Machine-learning estimates, not calculations

When hexagonal TaGe₂(10-10) deposited on trigonal TiTe₂(0001) is calculated with estimated r2SCAN+rVV10, the work of separation is 1.13 J/m².
We ran estimated r2SCAN+rVV10 on Sc(0001) deposited on B-terminated ScB₂(0001) (remark: this method has passed no lab check, and failed one on pairs that react) and found that its work of separation is 7.32 J/m².
We ran estimated r2SCAN+rVV10 on Cmcm CrB(021) on C2/m NbAs2(001) and found that its work of separation is 4.33 J/m².
When hexagonal PtSn(10-10) deposited on orthorhombic Sr₂Sn(001) is calculated with estimated r2SCAN+rVV10 (remark: this method failed a lab check: work of separation), the work of separation is 1.56 J/m².
We ran estimated r2SCAN+rVV10 on cubic TbAs(100) deposited on tetragonal TiH₂(112) and found that its work of separation is 1.41 J/m².
When tetragonal MgH₂(110) deposited on cubic ZrO₂(111) is calculated with estimated r2SCAN+rVV10, the work of separation is 1.03 J/m².
We ran estimated r2SCAN+rVV10 on Al(111) on MoO3(100) (molybdite structure) (remark: this method failed a lab check: a work of adhesion's change between two substrates) and found that its work of separation is 2.31 J/m².
When tetragonal Ta₄N₅(100) deposited on tetragonal LaOF(101) is calculated with estimated r2SCAN+rVV10 (remark: this method failed a lab check: work of separation), the work of separation is 1.91 J/m².